According to ML-HSE06 hybrid DFT, the (110) surface of SrMg2Si2O7 in C2/c (from the bulk band edges) has an E_vac − E_VBM of 8.09 eV. At the ML-r²SCAN+rVV10 level, the (011) surface plane of MgGaAt5 in P-1 (from the bulk band edges) shows an E_vac − E_VBM of 5.89 eV. At the ML-HSE06 hybrid DFT level, the (001) surface plane of Na3Pr2YO6 in Fddd (from the bulk band edges) (remark: 4f levels left out) shows an E_vac − E_VBM of 5.00 eV. At the ML-HSE06 hybrid DFT level, the (11-23) surface plane of MoNb2O3(SbO4)2 in R-3c (from the bulk band edges) shows an E_vac − E_VBM of 7.49 eV. According to ML-HSE06 hybrid DFT, the (101) surface plane of BaLa2BeS5 in I4/mcm (from the bulk band edges) has an E_vac − E_VBM of 5.89 eV. According to ML-HSE06 hybrid DFT, the (11-1) surface plane of BiTaO4 in C2/c (from the bulk band edges) has an E_vac − E_VBM of 6.15 eV. According to ML-r2SCAN meta-GGA, the (01-12) surface plane of TlAsO4 in P3m1 (from the bulk band edges) has an E_vac − E_VBM of 8.19 eV. According to ML-r2SCAN meta-GGA, the (100) surface plane of OsAs2Se in P1 (from the bulk band edges) has an E_vac − E_VBM of 5.12 eV. According to ML-HSE06 hybrid DFT, the (001) surface of Ba3Sc2N4 in Pnna (from the bulk band edges) has an E_vac − E_VBM of 2.14 eV. According to ML-HSE06 hybrid DFT, the (0001) surface of CuSi2TeS3 in R-3m (from the bulk band edges) has an E_vac − E_VBM of 5.50 eV. According to ML-HSE06 hybrid DFT, the (112) surface plane of Mg2MnHg3Se4S2 in P-4m2 (from the bulk band edges) has an E_vac − E_VBM of 6.15 eV. At the ML-r²SCAN+U+rVV10 level, the (010) surface of MoAu8O4F4·4H2O in P-1 (from the bulk band edges) shows an E_vac − E_VBM of 5.63 eV.